ML estimates for materials that may not exist (not calculations)

Compound, Symmetry, Case, Method, Remark, Result
(100)-oriented Ce2Ge2O7 surface, Pnma, from the bulk band edges, ML-HSE06, -, ionization energy 5.69 eV
MgDy2Ge4O12, P-1, "magnesium vacancy diffusion, ion charge: 2, path: the easiest", ML-r²SCAN on a learned potential's paths, -, migration barrier 2.27 eV
MgSbZr2C, P4/mmm, -, ML-r2SCAN, -, plasma frequency ω_p 4.30 eV
Ti13Mo6N21, P-31m, (0001) surface, ML-r2SCAN, -, HCOO adsorption energy using the regularized-restored SCAN (r²SCAN) functional -1.43 eV
titanium chromium germanide (TiCr2Ge6), Pnma, -, ML-r2SCAN, -, G 74 GPa
V2Sn2O7, C2/m, -, ML-r2SCAN, -, G 57 GPa
Cu2FeGeTe4, I-42m, "(001) surface, from the bulk band edges", ML-HSE06, -, ionization energy 5.01 eV
Fm-3m Au (110) on a Pnnm FeAs2 (101) substrate, -, -, ML-r²SCAN+rVV10, this method failed a lab check, work of separation per unit area 2.11 J m⁻²
"amorphous Fe–Ti–N–H (33 at.% Fe, 8 at.% Ti, 40 at.% N and 19 at.% H, ρ = 2.928 g/cm³)", -, -, ML-r2SCAN, a learned potential made the glass, DC dielectric constant 14.9
"GaAs–Al0.6875Ga0.3125P0.25Sb0.75 heterointerface, strained to InAs0.0625P0.9375 (110)", -, -, ML-HSE06 + SOC, this method failed a lab check, CBO (Al0.6875Ga0.3125P0.25Sb0.75 relative to GaAs) 0.75 eV
amorphous As19Ge6Sr10Se65, -, -, ML-r²SCAN with HSE06's shift, a learned potential made the glass; this method failed a lab check, predicted optical band gap E_g from the Tauc plot 1.77 eV
Ba3BN3, P212121, -, ML-r2SCAN, -, high-frequency dielectric constant 5.47
niobium indium iron nitride (Nb3InFe3N5), R-3m, "interstitial nitrogen diffusion, path: the easiest", ML-r²SCAN on a learned potential's paths, -, migration barrier 1.60 eV
zirconium aluminum carbide (Zr2AlC), P63/mmc, (10-10) face, ML-r2SCAN, -, E_vac − E_F 3.49 eV
P63/mmc BN(0001) on Fm-3m Rb2Te(111), -, -, ML-r²SCAN+rVV10 with HSE06 band edges, -, VBO (BN relative to Rb2Te) -2.97 eV
Zr3InBiPd11 intermetallic, I4mm, -, ML-r2SCAN, -, G 56 GPa
lead tantalum sulfide (PbTaS2), P63/mmc, -, ML-r2SCAN, -, plasma frequency ω_p 4.44 eV
"In0.25Ga0.75As0.1875Sb0.8125–Al0.5Ga0.5As0.1875Sb0.8125 heterointerface, strained to InAs (110)", -, -, ML-HSE06 + SOC, this method failed a lab check, VBO (In0.25Ga0.75As0.1875Sb0.8125 relative to Al0.5Ga0.5As0.1875Sb0.8125) 0.26 eV
Mn2CuB2, P4/mbm, -, ML-r2SCAN, without LO-TO splitting, highest Γ-point phonon frequency 772 1/cm
MgB2F8, P-6, -, ML-r2SCAN, -, effective mass of holes 18.1 mₑ
francium calcium hydride (Fr2CaH4), I4/mmm, -, ML-r2SCAN, -, electron effective mass m* 0.56 mₑ
Ti (0001)/Hf-terminated HfB2 (0001) (aluminium diboride type), -, -, ML-r²SCAN+rVV10, this method failed a lab check, interface separation energy 4.54 J m⁻²
P-3m1 AgScSe2(10-12) on P-4m2 AlInP2(001) [zincblende (100)], -, -, ML-r²SCAN+rVV10 with HSE06 band edges, -, VBO (AgScSe2 relative to AlInP2) 0.19 eV
CuPoO3, Ibca, -, ML-r²SCAN+U, -, ΔH_f -0.95 eV/atom
GaNi2YSr2O7, Ima2, -, ML-HSE06, -, high-frequency dielectric constant 3.86
PtGa2SiS6, C2/c, -, ML-evGW0, -, predicted band gap E_g 2.41 eV
CoAl (110)/SrHfO3 (001) (orthorhombic perovskite type), -, -, ML-r²SCAN+rVV10, this method failed a lab check, interface separation energy 1.53 J m⁻²
FCaZnSb2, Cmc21, "Ca and F on each other's sites, charge: 0", ML-r²SCAN+rVV10, -, antisite pair formation energy (nearby sites) 2.85 eV
TiN (001)/Al2O3 (0001) (corundum structure), -, -, ML-r²SCAN+rVV10 with HSE06 band edges, -, Schottky barrier Φ_n 3.69 eV
Pt (100)–1L PbI2 interface, -, -, ML-r²SCAN+rVV10, -, work per unit area to rigidly separate the interface 1.54 J m⁻²
Mn, P63/mmc, iridium dissolved at low concentration, ML-r2SCAN, -, enthalpy of solution from the pure element -1.06 eV
amorphous Al39H47Ta14 at 2.160 g/cm³, -, -, ML-r2SCAN, a learned potential made the glass, DC dielectric constant 13.3